Output of a DFT surrogate for known or invented materials (not calculations)

Calculations on C₈H₇O₂CsTe [P2₁/c] with ML-r2SCAN with spin–orbit coupling yield a conduction spin splitting coefficient α of 0.0000 eV Å.